crystal	theory	remark	valence band offset of LaAlO$_3$ with respect to PbGeO$_3$ [eV]
LaAlO$_3$/PbGeO$_3$ heterojunction (substrate: SrTiO$_3$(001))	an ML model of a dielectric-dependent hybrid + SOC	this method failed a lab check	-0.79